Surrogate-model predictions

Q: What does estimated r2SCAN+rVV10 give for TiAl(101)/YF₃(111) (β-YF3 structure) (remark: this method failed a lab check: a work of adhesion's change between two substrates)?
A: The ideal work of separation (W_sep) is 0.76 J/m2.

Q: What does estimated r2SCAN+rVV10 give for cubic TaC(100) on top of cubic AuZn(110)?
A: The separation work is 1.82 J/m2.

Task: estimate the estimated r2SCAN+rVV10 result for CuAu(101)/Ti₂N(111) (anti-rutile structure) (remark: this method has passed no lab check, and failed one on pairs that react).
Answer: ideal work of separation (W_sep) 2.6 J/m2

Task: estimate the estimated r2SCAN+rVV10 result for CuZn(110)/BeAl₂O₄(101) (olivine structure) (remark: this method failed a lab check: a work of adhesion's change between two substrates).
Answer: ideal work of separation (W_sep) 0.88 J/m2

Task: estimate the estimated r2SCAN+rVV10 result for hexagonal Re(0001) on top of orthorhombic CaTi₂O₄(001).
Answer: separation work 2.49 J/m2

Task: estimate the estimated r2SCAN+rVV10 result for Pm-3m ScPd3(111) on R-3 MgPSe3(0001) (remark: this method failed a lab check: work of separation).
Answer: separation work 1.13 J/m2

Task: estimate the estimated r2SCAN+rVV10 result for ε-Cu₁₅Si₄(100) on top of cubic MgAg(100).
Answer: separation work 2.44 J/m2

Task: estimate the estimated r2SCAN+rVV10 result for hexagonal Dy(0001) on top of hexagonal Ti₂GaC(0001).
Answer: separation work 3.21 J/m2

Task: estimate the estimated r2SCAN+rVV10 result for Im-3m Li(100) on Pm-3n Mo3Ge(100).
Answer: separation work 2.24 J/m2

Q: What does estimated r2SCAN+rVV10 give for P21/m Nb2Se3(10-1) on I41/a SrZnF4(101) (remark: this method failed a lab check: work of separation)?
A: The separation work is 0.69 J/m2.

Q: What does estimated r2SCAN+rVV10 give for cubic MgAg(100) on top of B1 LaBi(100)?
A: The separation work is 1.41 J/m2.

Q: What does estimated r2SCAN+rVV10 give for orthorhombic IrSi(011) on top of trigonal CaSb₂O₆(101̄1) (remark: this method failed a lab check: work of separation)?
A: The separation work is 2.32 J/m2.

Q: What does estimated r2SCAN+rVV10 give for Mo(110)/MgWO₄(1̄11) (wolframite structure) (remark: this method failed a lab check: a work of adhesion's change between two substrates)?
A: The ideal work of separation (W_sep) is 1.77 J/m2.

Q: What does estimated r2SCAN+rVV10 give for Fm-3m ThSe(100) on I4/mcm Co2B(110)?
A: The separation work is 3.17 J/m2.

Q: What does estimated r2SCAN+rVV10 give for orthorhombic FeP₂(010) on top of trigonal SiO₂(101̄1)?
A: The separation work is 1.66 J/m2.

Q: What does estimated r2SCAN+rVV10 give for hexagonal Sr(0001) on top of cubic CoSi(110)?
A: The separation work is 2.09 J/m2.

Q: What does estimated r2SCAN+rVV10 give for cubic ZnTe(110) on top of monoclinic BaBiO₃(101̄)?
A: The separation work is 0.95 J/m2.

Task: estimate the estimated r2SCAN+rVV10 result for tetragonal Zr₃Te(110) on top of B2 YbIn(100).
Answer: separation work 2.99 J/m2

Task: estimate the estimated r2SCAN+rVV10 result for P6/mmm YbSi2(11-20) on Fddd TiSi2(001).
Answer: separation work 2.2 J/m2

Task: estimate the estimated r2SCAN+rVV10 result for Al(001) on B-ended W2B(001) (CuAl2 structure) (remark: this method has passed no lab check, and failed one on pairs that react).
Answer: ideal work of separation (W_sep) 3.15 J/m2

Task: estimate the estimated r2SCAN+rVV10 result for cubic Fe₃O₄(110) on top of tetragonal SrS₂(112) (remark: this method failed a lab check: work of separation).
Answer: separation work 1.29 J/m2

Q: What does estimated r2SCAN+rVV10 give for Pnma Pt2Ge3(001) on Fm-3m Co2FeAl(111)?
A: The separation work is 3.64 J/m2.

Q: What does estimated r2SCAN+rVV10 give for cubic V₃Si(110) on top of tetragonal Ti₅Si₄(101)?
A: The separation work is 4.67 J/m2.

Task: estimate the estimated r2SCAN+rVV10 result for tetragonal BaS₃(100) on top of tetragonal Sr₄As₂O(001).
Answer: separation work 0.9 J/m2